{"formula": "YPtCu", "sg": "Cmcm", "xc": "ML-DFT-r2SCAN", "plasmonic quality −ε1/ε2 at 633 nm": 0.18}
{"formula": "Ni4Ag", "sg": "Immm", "xc": "ML-DFT-r2SCAN", "plasmonic quality −ε1/ε2 at 633 nm": 0.79}
{"formula": "La3Hf4Tc4N4", "sg": "P6222", "xc": "ML-DFT-r2SCAN", "net moment [μB/atom]": 0.000}
{"formula": "Ca4Si5Ge5N16", "sg": "Cmcm", "xc": "ML-DD-r²SCANH with spin-orbit coupling", "excess of the least direct gap over the band gap by DD-r2SCANH [eV]": 0.015}
{"formula": "Zr2Nb5V4Bi3C7", "sg": "P1", "xc": "ML-DFT-r2SCAN", "magnetisation [T]": 0.015}
{"formula": "BaAl2SiO3N2", "sg": "P212121", "xc": "ML-DFT-r2SCAN", "widest phonon gap [cm-1]": 50}
{"formula": "Ag3Ga", "sg": "Imm2", "xc": "ML-DFT-r2SCAN", "resistivity times mean free path [×10⁻¹⁶ Ω m²]": 10.4}
{"formula": "Y5CuW8O32", "sg": "C2", "xc": "ML-r²SCAN shifted to the HSE06 gap", "onset of direct absorption at 10 per μm [eV]": 2.96}
{"formula": "IrAsTe", "sg": "P213", "xc": "ML-DFT-r2SCAN", "largest longitudinal e [C/m²]": 0.15}
{"formula": "SrSnCrO5", "sg": "C2/c", "xc": "ML-r²SCAN+U shifted to the HSE06 gap", "onset of direct absorption at 1 per μm [eV]": 2.30}
{"formula": "Rh2B", "sg": "Pnnm", "xc": "ML-DFT-r2SCAN", "highest plasma frequency [eV]": 4.76}
{"formula": "Sr2Ga4Sb3P", "sg": "P-4m2", "xc": "ML-DFT-r2SCAN", "states at the Fermi level [per eV per atom]": 0.221}
{"formula": "Ti10OsSb5", "sg": "I422", "xc": "ML-DFT-r2SCAN", "interband ε2 (0.5 eV)": 77}
{"formula": "La3Zn2Al3", "sg": "Cmcm", "xc": "ML-DFT-r2SCAN", "plasmonic quality −ε1/ε2 at 633 nm": 0.04}
{"formula": "La2Zn2Al3", "sg": "C2/m", "xc": "ML-DFT-r2SCAN", "elastic constant (C12) [GPa]": 42}
{"formula": "Sr2Al4IrAg", "sg": "Amm2", "xc": "ML-DFT-r2SCAN", "elastic constant (C12) [GPa]": 52}